Surrogate-model predictions

1. R-3 CaMgC2O6(10-14)/I-42d CuBSe2(110) interface: estimated r2SCAN+rVV10 work of separation 0.4 J/m²
2. Pcca BiGaO3(010)/I41/amd SrCu2O2(100) interface: estimated r2SCAN+rVV10 work of separation 0.94 J/m²
3. P6222 NbSi2(10-10)/Fm-3m K2PtCl6(100) interface: estimated r2SCAN+rVV10 (remark: this method failed a lab check: work of separation) work of separation 1.39 J/m²
4. Ta-terminated aluminium diboride-structured TaB2(0001) with a W(110) overlayer: estimated r2SCAN+rVV10 (remark: this method has passed no lab check, and failed one on pairs that react) work of separation 5.9 J/m²
5. Pm-3m ThTe(111)/Im-3m Mo(110) interface: estimated r2SCAN+rVV10 work of separation 2.81 J/m²
6. I4/mcm Co2B(110) on Pnma TiSi(001): estimated r2SCAN+rVV10 work of separation 3.84 J/m²
7. Pm-3m ScAl3(110)/P3221 SiO2(01-11) interface: estimated r2SCAN+rVV10 (remark: this method failed a lab check: work of separation) work of separation 2.12 J/m²
8. P63/mmc Ti(10-10)/Pm-3m YMg(110) interface: estimated r2SCAN+rVV10 work of separation 2.71 J/m²
9. Fm-3m InTe(100) on Fm-3m TaC(100): estimated r2SCAN+rVV10 work of separation 1.27 J/m²
10. I41md NbAs(001)/P63/mmc TiSe(10-10) interface: estimated r2SCAN+rVV10 work of separation 3.26 J/m²
11. Pm-3n Cr3Si(110)/Fm-3m K2S(110) interface: estimated r2SCAN+rVV10 (remark: this method failed a lab check: work of separation) work of separation 1.24 J/m²
12. Ia-3 La2O3(110) on Pm-3m KZnF3(110): estimated r2SCAN+rVV10 work of separation 1.02 J/m²